Surrogate-model predictions

compound  space group  system  theory  remark  result
hexagonal GaN  -  titanium-carbon pair (Ti(Ga)–Cᵢ)  ML-predicted HSE  shallow levels aren't counted  (2+/+) defect level above the top of the valence band 1.02 eV
diamond-cubic Ge  Fd-3m  Co on Ge's site next to interstitial Mn  ML-estimated HSE  shallow levels aren't counted  (+/0) defect level above the top of the valence band 0.38 eV
monoclinic ZrO₂  -  manganese-lithium pair (Mn(Zr)–Liᵢ)  surrogate HSE  shallow levels aren't counted  (-/2-) defect level above the top of the valence band 4.94 eV
wurtzite AlN  -  lanthanum-selenium pair (LaAl–SeN)  ML-HSE  shallow levels aren't counted  (+/0) defect level above the top of the valence band 5.09 eV
alpha-CaF₂  -  magnesium-nickel pair (MgCa–NiCa)  ML-predicted HSE  shallow levels aren't counted  (2+/+) defect level above the top of the valence band 0.79 eV
sinoite (Si₂N₂O)  -  titanium-potassium pair (Ti(Si)–Kᵢ)  ML-predicted HSE  shallow levels aren't counted  (+/0) defect level above the top of the valence band 3.54 eV
θ-Al₂O₃  C2/m, no. 12  magnesium-rhenium pair (MgAl–ReAl)  ML-predicted HSE  shallow levels aren't counted  acceptor ionization energy (0/-) 4.51 eV
hexagonal La2O3  P-3m1  Al on La's site next to interstitial Fe  estimated HSE  shallow levels aren't counted  (2+/+) defect level above the top of the valence band 2.64 eV
rutile TiO₂  -  iron-indium pair (FeTi–InTi)  estimated HSE  shallow levels aren't counted  (2+/+) defect level above the top of the valence band 0.22 eV
zinc-blende SiGe  F-43m  B on Ge's site next to N on Si's site, an ordered alloy  ML-estimated HSE  shallow levels aren't counted  acceptor ionization energy (0/-) 0.67 eV
ZB GaAs  -  calcium-lithium pair (CaGa–LiGa)  ML-estimated HSE  shallow levels aren't counted  (-/2-) defect level above the top of the valence band 0.45 eV
zinc-blende InP  F-43m  O on P's site next to Re on In's site  ML-estimated HSE  shallow levels aren't counted  (3+/2+) defect level above the top of the valence band 0.03 eV
BN  F-43m  Zn on B's site next to interstitial O  ML-estimated HSE  shallow levels aren't counted  (+/0) defect level above the top of the valence band 0.33 eV
bixbyite In₂O₃  -  carbon-titanium pair (CIn–TiIn)  ML-predicted HSE  shallow levels aren't counted  (3+/2+) defect level above the top of the valence band 0.22 eV
tetragonal SrTiO₃  -  aluminum-nickel pair (Al(Ti)–Niᵢ)  surrogate HSE  shallow levels aren't counted  (2+/+) defect level above the top of the valence band 0.4 eV
hafnon (HfSiO₄)  -  sodium-vacancy pair (NaSi–VO)  estimated HSE  shallow levels aren't counted  (3+/2+) defect level above the top of the valence band 0.42 eV
wurtzite ZnO  -  lanthanum-silicon pair (LaZn–SiO)  ML-estimated HSE  shallow levels aren't counted  (5+/3+) defect level above the top of the valence band 0.17 eV
2H-MoS₂  P6₃/mmc, no. 194  sodium-titanium pair (NaMo–TiMo)  ML-estimated HSE  shallow levels aren't counted  (2-/3-) defect level above the top of the valence band 1.13 eV
Si-I  -  silver-vacancy complex (AgSi–VSi)  estimated HSE  shallow levels aren't counted  (-/2-) defect level above the top of the valence band 1.1 eV
cubic Sc₂O₃  Ia3̄, no. 206  manganese-zinc pair (MnSc–ZnSc)  ML-estimated HSE  shallow levels aren't counted  (3+/2+) defect level above the top of the valence band 0.31 eV
monoclinic HfO2  P21/c  Na on Hf's site next to interstitial Na  ML-estimated HSE  shallow levels aren't counted  (2+/+) defect level above the top of the valence band 0.38 eV
2H-WSe2  P63/mmc  Te on Se's site next to interstitial O  estimated HSE  shallow levels aren't counted  (0/2-) defect level above the top of the valence band 1.24 eV
monoclinic Ga₂O₃  -  silver-tin pair (AgGa–SnGa)  ML-estimated HSE  shallow levels aren't counted  (+/0) defect level above the top of the valence band 1.16 eV
diamond (C)  -  oxygen-carbon pair (O(C)–Cᵢ)  ML-predicted HSE  shallow levels aren't counted  (2+/+) defect level above the top of the valence band 0.31 eV
rock salt MgO  -  magnesium–oxygen divacancy (VMg–VO)  surrogate HSE  shallow levels aren't counted  acceptor ionization energy (0/-) 3.79 eV
zinc blende BAs  -  molybdenum-vacancy pair (MoB–VAs)  ML-HSE  shallow levels aren't counted  (+/0) defect level above the top of the valence band 0.92 eV
HfZrO₄  Pc, no. 7  magnesium-phosphorus pair (MgHf–PZr), an ordered alloy  surrogate HSE  shallow levels aren't counted  (+/-) defect level above the top of the valence band 1.22 eV
4H-SiC  P6₃mc, no. 186  titanium-carbon pair (Ti(Si)–Cᵢ)  ML-estimated HSE  shallow levels aren't counted  (2+/+) defect level above the top of the valence band 0.94 eV
β-Si₃N₄  P6₃/m, no. 176  calcium-rhenium pair (CaSi–ReSi)  estimated HSE  shallow levels aren't counted  (-/2-) defect level above the top of the valence band 4.03 eV
α-quartz SiO₂  P3₂21, no. 154  beryllium-potassium pair (Be(Si)–Kᵢ)  ML-estimated HSE  shallow levels aren't counted  (+/0) defect level above the top of the valence band 1.33 eV
cubic GaP  -  silicon-nickel pair (Si(P)–Niᵢ)  ML-predicted HSE  shallow levels aren't counted  (+/0) defect level above the top of the valence band 0.47 eV
tetragonal rutile SnO₂  -  aluminum on the tin site neighboring vanadium at an interstitial site  surrogate HSE  shallow levels aren't counted  (+/0) defect level above the top of the valence band 2.82 eV